A fitted model's guesses for known or invented materials (not simulated directly)

ML-r²SCAN+U run on triclinic Sr2CoTeO6 (P-1) finished: m_h* = 3.2 m_e
ML-r2SCAN meta-GGA run on RaAgAuGeS4 (P21212) finished: m_h* = 0.8 m_e
ML-r²SCAN+rVV10 run on trigonal niobium vanadium oxide (NbVO5) (P-3) finished: m_h* = 3 m_e
ML-r²SCAN+rVV10 run on triclinic Zr5Te3H5Se2I5 (P-1) finished: m_h* = 1.0 m_e